Surrogate-model predictions

## bulk hexagonal BN, Si-on-B substitution adjacent to substitutional Cd on the B site
ML-HSE06 results
remark: shallow levels aren't counted
(+1/0) level measured from the valence band maximum: 0.91 eV

## wurtzite GaN, first-neighbour pair formed by a vacancy left by a missing N atom and a single Ga atom replacing N
ML-HSE06 results
remark: shallow levels aren't counted
(0/-1) level measured from the valence band maximum: 2.48 eV

## HfO2 (space group Pca21), W_Hf-V_O complex
surrogate HSE06 results
remark: shallow levels aren't counted
transition level for 0/-1 relative to the VBM: 4.55 eV

## wurtzite AlN (space group P63mc), Re_Al substitutional defect next to Li occupying one Al site
ML-HSE06 results
remark: shallow levels aren't counted
transition level above valence band (0/-1): 3.17 eV

## β-Si3N4, complex of C at a N site and a K atom at an interstitial site
estimated HSE06 results
remark: shallow levels aren't counted
+1/0 charge-state transition energy above the VBM: 1.28 eV

## Hf0.5Zr0.5O2 in hafnia's polar orthorhombic form, with Hf and Zr in alternate (001) planes, single C atom replacing Zr and N at a site normally held by O side by side
surrogate HSE06 results
remark: shallow levels aren't counted
position of the -1/-3 level above the VBM: 4.63 eV

## bulk 2H-MoS2, substitutional titanium on the molybdenum sublattice beside niobium substituting for molybdenum
estimated HSE06 results
remark: shallow levels aren't counted
-1/-2 ionization level above the VBM: 0.61 eV

## zinc-blende AlAs (space group F-43m), nearest-neighbor pair of a Li_i interstitial and a Zr_Al substitution
estimated HSE06 results
remark: shallow levels aren't counted
location of ε(+2/+1) above the valence band edge: 1.37 eV

## cubic GaAs, Zr on the Ga site next to a C atom at an interstitial site
surrogate HSE06 results
remark: shallow levels aren't counted
0/-1 level relative to the VBM: 1.25 eV

## α-Al2O3, one Ni atom in an interstitial position directly beside substitutional Ba on the Al site
estimated HSE06 results
remark: shallow levels aren't counted
+4/+3 thermodynamic level (from VBM): 0.15 eV

## hexagonal La2O3, extra Mn atom between lattice sites and one Mn atom in an interstitial position on neighbouring sites
ML-estimated HSE06 results
remark: shallow levels aren't counted
transition level above valence band (+6/+4): 1.67 eV

## monoclinic ZrO2, P_O-Y_Zr complex
surrogate HSE06 results
remark: shallow levels aren't counted
energy of the +4/+2 transition above the valence band top: 2.4 eV